Output of a DFT surrogate for possibly hypothetical materials (not simulated directly)

MoNa₃O₈P₂ (P3̄m1) | ML-r2SCAN+U | hole mass (in the ab plane) 2.84 m_e
cadmium thiogallate (CdGa₂S₄) (P4̄2m) | ML-r2SCAN+rVV10 shifted to the HSE06 gap | refractive index at long wavelengths 2.31